Task: estimate the ML-DFT-r2SCAN result for Si₀.₅₇La₀.₄₃O₁.₂₉₈N₀.₃₂₅ glass (remark: a learned potential made the glass).
Answer: formation energy -2.90 eV/atom

Q: What does ML-DFT-r2SCAN give for Ge₀.₇Mg₀.₃O₀.₉₉₇N₀.₄₆₉ glass (remark: a learned potential made the glass)?
A: The formation energy is -1.79 eV/atom.

Q: What does ML-r²SCAN+D3 give for Sb₂₈Ge₈Se₃₄S₃₀ glass (remark: a learned potential made the glass)?
A: The formation energy is -0.20 eV/atom.

Task: estimate the ML-r²SCAN+D3 result for Si₃₂Se₇S₆₁ glass (remark: a learned potential made the glass).
Answer: formation energy -0.59 eV/atom

Task: estimate the ML-r²SCAN+D3 result for As₃₈Si₁₉S₄₃ glass (remark: a learned potential made the glass).
Answer: formation energy -0.28 eV/atom

Task: estimate the ML-DFT-r2SCAN result for Te₀.₅₆Sr₀.₄Sc₀.₀₄O₀.₈₉₁N₀.₄₅₉ glass (remark: a learned potential made the glass).
Answer: formation energy -1.63 eV/atom

Q: What does ML-r²SCAN+D3 give for Ge₂₄Ga₅Se₇₁ glass (remark: a learned potential made the glass)?
A: The formation energy is -0.19 eV/atom.

Q: What does ML-DFT-r2SCAN give for amorphous Si97La3 oxynitride with 12% N (remark: a learned potential made the glass)?
A: The formation energy is -2.66 eV/atom.

Q: What does ML-DFT-r2SCAN give for Al₀.₇₈Si₀.₂₂O₀.₉₂₆N₀.₄₅₆ glass (remark: a learned potential made the glass)?
A: The formation energy is -2.39 eV/atom.

Q: What does ML-DFT-r2SCAN give for Si₀.₃₉Ta₀.₃₈Al₀.₁₇Y₀.₀₆O₁.₃₃₅N₀.₄₉₄ glass (remark: a learned potential made the glass)?
A: The formation energy is -2.42 eV/atom.

Q: What does ML-r²SCAN+D3 give for As₁₇Ge₄Te₄₃Se₃₆ glass (remark: a learned potential made the glass)?
A: The formation energy is 0.04 eV/atom.

Task: estimate the ML-r²SCAN+D3 result for As₂₀Si₁₆Se₆₄ glass (remark: a learned potential made the glass).
Answer: formation energy -0.21 eV/atom

Q: What does ML-r²SCAN+D3 give for As₄₁Te₅₉ glass (remark: a learned potential made the glass)?
A: The formation energy is 0.12 eV/atom.

Task: estimate the ML-r²SCAN+D3 result for As₂₃Sb₉Si₆S₅₈Se₄ glass (remark: a learned potential made the glass).
Answer: formation energy -0.19 eV/atom

Task: estimate the ML-DFT-r2SCAN result for 52.5Al₂O₃-14.2La₂O₃-18.3MgO-15SiO₂ glass (mol%) (remark: a learned potential made the glass).
Answer: formation energy -3.21 eV/atom

Task: estimate the ML-DFT-r2SCAN result for 82Ga₂O₃-18La₂O₃ glass (mol%) (remark: a learned potential made the glass).
Answer: formation energy -2.51 eV/atom

Task: estimate the ML-r²SCAN+D3 result for Ge₂₈S₇₂ glass (remark: a learned potential made the glass).
Answer: formation energy -0.22 eV/atom

Q: What does ML-DFT-r2SCAN give for amorphous Mg51Ta49 oxynitride with 11% N (remark: a learned potential made the glass)?
A: The formation energy is -2.70 eV/atom.

Q: What does ML-r²SCAN+D3 give for Ga₁₂Ge₁₀Si₄Te₇₄ glass (remark: a learned potential made the glass)?
A: The formation energy is -0.03 eV/atom.

Task: estimate the ML-DFT-r2SCAN result for 53.3Y₂O₃-28Al₂O₃-13.1SiO₂-5.6Ta₂O₅ glass (mol%) (remark: a learned potential made the glass).
Answer: formation energy -3.47 eV/atom

Q: What does ML-DFT-r2SCAN give for amorphous Si51Mg30Ti10Ta9 oxide (remark: a learned potential made the glass)?
A: The formation energy is -2.95 eV/atom.

Task: estimate the ML-r²SCAN+D3 result for Si₁₅Ga₂₂S₆₃ glass (remark: a learned potential made the glass).
Answer: formation energy -0.64 eV/atom

Task: estimate the ML-r²SCAN+D3 result for As₁₆Te₇₅Se₉ glass (remark: a learned potential made the glass).
Answer: formation energy 0.11 eV/atom

Q: What does ML-DFT-r2SCAN give for 70.1SiO₂-18.8Ta₂O₅-11Sc₂O₃ glass (mol%) (remark: a learned potential made the glass)?
A: The formation energy is -3.03 eV/atom.

Task: estimate the ML-DFT-r2SCAN result for amorphous As67Ti33 oxynitride with 23% N (remark: a learned potential made the glass).
Answer: formation energy -1.82 eV/atom

Q: What does ML-r²SCAN+D3 give for Ge₂₂Si₆Te₇₂ glass (remark: a learned potential made the glass)?
A: The formation energy is 0.06 eV/atom.

Q: What does ML-r²SCAN+D3 give for As₆₀Se₄₀ glass (remark: a learned potential made the glass)?
A: The formation energy is 0.04 eV/atom.

Task: estimate the ML-DFT-r2SCAN result for amorphous Al86Ti9Sc5 oxynitride with 34% N (remark: a learned potential made the glass).
Answer: formation energy -2.45 eV/atom

Task: estimate the ML-DFT-r2SCAN result for amorphous Ta48Si43Ti9 oxynitride with 10% N (remark: a learned potential made the glass).
Answer: formation energy -2.72 eV/atom

Task: estimate the ML-DFT-r2SCAN result for amorphous Si50La33Al12Sc5 oxide (remark: a learned potential made the glass).
Answer: formation energy -3.28 eV/atom

Task: estimate the ML-DFT-r2SCAN result for Si₀.₇₂Al₀.₂₈O₁.₄₂₃N₀.₂₉₁ glass (remark: a learned potential made the glass).
Answer: formation energy -2.58 eV/atom

Q: What does ML-r²SCAN+D3 give for Ge₄₃Ga₉Se₃₄Te₁₄ glass (remark: a learned potential made the glass)?
A: The formation energy is -0.13 eV/atom.